crystal; space group; case; method; remark; result
Ba2U2SiGeO12; P41; -; ML-r²SCAN; -; r²SCAN energy gap without spin-orbit interaction 2.42 eV
monoclinic HfAcTaN4; P21/m, monoclinic; -; ML-r²SCAN; -; predicted Eg^dir (with SOC) 1.67 eV
monoclinic AuY4NS2; P2/m, monoclinic; -; ML-r²SCAN; -; imaginary part of the interband dielectric function at 2 eV 6.8
ZnBe4Te5; P21; -; ML-r²SCAN and r²SCAN+rVV10; -; refr. index 2.65
triclinic C8H17NOSi; P-1, triclinic; -; ML-r²SCAN+rVV10 shifted to the HSE06 gap; -; refractive index n (λ → ∞) 1.62
tetragonal Ti6AuCuLa2; P4mm, tetragonal; -; ML-r²SCAN; -; imaginary part of the interband dielectric function at 1.5 eV 34.0
Ti2VSr; P4/mmm; (111) surface; ML-r²SCAN; -; mean in-plane tensile surface stress 0.65 N/m
Mg2AlSi2; P-1; -; ML-r²SCAN; -; electrical resistivity times electron MFP 18.3 ×10⁻¹⁶ Ω m²
monoclinic MoNb2Mn2TaHf3; P21/m, monoclinic; -; ML-r²SCAN; -; density of states at the Fermi level with spin-orbit coupling 0.84 per eV per atom
orthorhombic NbTh2CoN5; Cmcm, orthorhombic; -; ML-r²SCAN; -; predicted smallest direct gap 0.44 eV
tetragonal Pt6Pd2Nb; P42/mnm, tetragonal; -; ML-r²SCAN; -; perceptual lightness L* 84.7
Mn3Cu3Ga2; R3m; -; ML-r²SCAN; -; wavelength of the dip in R(λ) 471 nm
interface of Al0.3125Ga0.6875As0.9375Sb0.0625 with AlAs, coherently strained to (001)-oriented In0.25Al0.75As; -; -; ML-HSE06 + SOC; -; predicted Eg(Al0.3125Ga0.6875As0.9375Sb0.0625) 1.33 eV
trigonal NbHfAs2; P-3m1, trigonal; -; ML-r²SCAN; -; K 141 GPa
orthorhombic V2Ba2O7; Imma, orthorhombic; -; ML-r²SCAN shifted to the HSE06 gap; -; birefringence Δn at 589 nm 0.096
NaCuAl2Si; Pm; -; ML-r²SCAN; -; absorptive part ε2 of the interband dielectric function averaged from 800 to 2500 nm 14.4
KAlP4O12; C2/m; -; ML-r²SCAN; -; double refraction 0.015
monoclinic Pt7CrLa21CF28; C2/m, monoclinic; -; ML-r²SCAN; -; R at the reflectance dip 19.6 %
monoclinic Mg3BaGeC2O6F8; P21/c, monoclinic; -; ML-r²SCAN shifted to the HSE06 gap; -; photon energy hν at the 1 per micron onset of direct absorption 7.55 eV
orthorhombic Al2CaS4; Fddd, orthorhombic; Al on the Ca site; ML-r²SCAN with HSE06 band edges; further charges may be stable; transition level ε(0/-1) measured down from the CBM 2.12 eV
monoclinic ordered Hf0.5Zr0.5S3; Pm, monoclinic; -; ML-r²SCAN+rVV10; -; cohesive energy Ec including the spin-orbit interaction 5.25 eV atom⁻¹
monoclinic Au13Pt2CuZn2Hf6; P2, monoclinic; -; ML-r²SCAN; -; elastic constant C44 46.4 GPa
cubic Al4LaSr; F-43m, cubic; -; ML-r²SCAN; -; absorption cross section per unit volume of a small sphere in water from 400 to 700 nm 14.4 μm²/μm³
Hf3Si4Sn3Ge4Mo2; Pmm2; -; ML-r²SCAN; -; B/G ratio 1.40